# Approximate values from a learned model for known or invented materials

Compound	Symmetry	Case	Functional	Remark	Result
In0.0625Al0.9375P/GaP interface (substrate: AlP(001))	-	-	ML-HSE06 + SOC	this method failed a lab check	hole barrier from the first layer into the second -0.55 eV
Ru4W4C7	R3m	-	ML-r²SCAN	-	bulk modulus 363 GPa
amorphous Ba36H29N35 (1.960 g/cm3)	-	-	ML-r²SCAN	a learned potential made the glass	static dielectric constant 15.0
In0.5625Ga0.4375As/Si0.0625Ge0.9375 interface (substrate: InP(001))	-	-	ML-HSE06 + SOC	this method failed a lab check	hole barrier from the first layer into the second -0.58 eV
Pt	Fm-3m, cubic	dilute Y solute	ML-r²SCAN	-	heat of solution from its element -3.85 eV
VIn9Ag5S20	Cm, monoclinic	(20-3) slab	ML-r²SCAN	-	surface energy 0.35 J/m²
InTe	Pnnm, orthorhombic	Ag_In	an ML model of the study of a defect (r2SCAN, against HSE06's band edges)	further charges may be stable	defect's formation energy in mid-gap, under the growth that favours it 0.98 eV
SrHf0.5Ge0.5O3/KTaO3 interface (substrate: SrTiO3(001))	-	-	an ML model of a dielectric-dependent hybrid + SOC	this method failed a lab check	electron barrier from the first layer into the second -3.06 eV
PbZr0.75Ti0.25O3/K0.5Na0.5TaO3 on PbZr0.75Ti0.25O3(001)	-	-	an ML model of a dielectric-dependent hybrid + SOC	this method failed a lab check	hole barrier from the first layer into the second 0.78 eV
In5Nd3O12	P21, monoclinic	-	ML-r²SCAN	-	electronic permittivity 4.37
SnIn14Ca25Te14As18	P-1, triclinic	-	ML-HSE06	-	predicted band gap 1.06 eV
amorphous Ge37Sb17Se13Te33	-	-	ML-r2SCAN+rVV10	a learned potential made the glass	density 5.48 g/cm³